Estimates for ideal, clean interfaces

Within surrogate r2SCAN+rVV10, R$\bar{3}$m KYS$_{2}$(0001)/Fd$\bar{3}$m germanium(111) is found to have an ideal work of separation of 0.32 J m-2.
Within surrogate r2SCAN+rVV10, Cmcm Pd3Te2(110) on Cmce Ga(111) is found to have an ideal work of separation of 2.02 J m-2.
Within surrogate r2SCAN+rVV10, Im$\bar{3}$m potassium(110)/P2/c Lu$_{2}$WO$_{6}$(101) (remark: this method failed a lab check: work of separation) is found to have an ideal work of separation of 0.94 J m-2.
Pnma SrRuO3(100) on P63/mcm Zr5Si3(10-10) was studied in surrogate r2SCAN+rVV10, where its ideal work of separation equals 3.98 J m-2.
Within surrogate r2SCAN+rVV10, Pnma cesium sulfide (100)/Cmcm sodium tetrafluoroaluminate (010) is found to have an ideal work of separation of 0.33 J m-2.
R32 nickel subsulfide (10$\bar{1}$1)/I4/mcm copper dialuminide (101) was studied in surrogate r2SCAN+rVV10, where its ideal work of separation equals 1.86 J m-2.
Fm$\bar{3}$m yttrium phosphide (100)/P6/mmm BaAg$_{5}$(10$\bar{1}$0) was studied in surrogate r2SCAN+rVV10, where its ideal work of separation equals 1.14 J m-2.
Within surrogate r2SCAN+rVV10, molybdenum(110) on an iridium oxide (101) substrate (remark: this method has passed no lab check, and failed one on pairs that react) is found to have an ideal work of separation of 4.95 J m-2.
Fd$\bar{3}$m NdMg$_{2}$(111)/P2$_{1}$/c SrBiO$_{3}$(011) was studied in surrogate r2SCAN+rVV10 (remark: this method failed a lab check: work of separation), where its ideal work of separation equals 4.53 J m-2.
Cmcm ZrSi2(001) on Pm-3m PdCu3(110) was studied in surrogate r2SCAN+rVV10, where its ideal work of separation equals 3.38 J m-2.
P6$_{3}$/mmc osmium(0001)/P$\bar{3}$1m ditantalum nitride (11$\bar{2}$$\bar{1}$) was studied in surrogate r2SCAN+rVV10, where its ideal work of separation equals 5.17 J m-2.
C2/m Sr2Ru3O10(100) on Fm-3m Al(100) was studied in surrogate r2SCAN+rVV10, where its ideal work of separation equals 3 J m-2.